Estimated by a model fitted to DFT

## tetragonal CoSn2 (101)/rhombohedral RbHoSe2 (10-14) stack
estimated r2SCAN+rVV10 results
remark: this method failed a lab check: work of separation
work of separation: 0.51 J/m²

## Cu (001)/ZnAl2O4 (001)
estimated r2SCAN+rVV10 results
remark: this method failed a lab check: a work of adhesion's change between two substrates
work of separation: 0.99 J/m²

## Fm-3m ThN(100) on Pnma HfSi(210)
estimated r2SCAN+rVV10 results
work of separation: 2.12 J/m²

## WC-type MoP (10-10)/cubic BaF2 (110) stack
estimated r2SCAN+rVV10 results
remark: this method failed a lab check: work of separation
work of separation: 0.36 J/m²